formula & space group & system & method & remark & result \\
\hline
(110) orthorhombic CsIO$_3$ surface & No. 62 & - & ML-r²SCAN & - & IP 6.14 eV \\
hexagonal La$_5$NSi$_3$ & No. 193 & - & ML-r²SCAN & - & heat of formation -0.89 eV per atom \\
In$_x$Ga$_{1-x}$As (x = 0.3125)/In$_x$Ga$_{1-x}$As (x = 0.875) heterojunction, strained to AlP$_{0.5}$Sb$_{0.5}$ (001) & - & - & ML-HSE06 + spin-orbit coupling & this method failed a lab check & valence-band offset (In$_{0.3125}$Ga$_{0.6875}$As minus In$_{0.875}$Ga$_{0.125}$As) -0.14 eV \\
orthorhombic CaH$_4$O$_6$Se$_4$ & No. 20 & temperature: 300 K & ML-r²SCAN & - & isotopically pure lattice thermal conductivity 0.98 W/mK \\